ML estimates:

| Crystal | Symmetry | Functional | Remark | Estimated bandgap energy [eV] |
|---|---|---|---|---|
| Cs1 F12 Hf2 Sc1 | #62 | ML-DD-RSH-CAM with spin-orbit coupling | - | 11.26 |
| Fr3 H8 Mo1 | #121 | ML-HSE06 | - | 2.62 |
| BaNdAl3O7 | Cmm2 | ML-HSE06 | 4f levels left out | 5.96 |
| Cl1 La1 Mg1 Nd2 O5 | #14 | ML-HSE06 | 4f levels left out | 5.38 |